Estimates, from a fitted model

Table. ML-estimated fundamental band gap [electron volts].
Eu2ZnSi2S6O | 2.6
Cs2In2Se5 | 2.2
In4.56Bi21.44S38 | 1.1
TlCuSiS3 | 2.2
orthorhombic Cu0.05Li0.95GaO2 (No. 33) | 3.6
Cs0.2K0.8TlO | 1.8
Bi0.32O4VY0.68 | 2.8
Cd0.24Sr0.76S | 3.3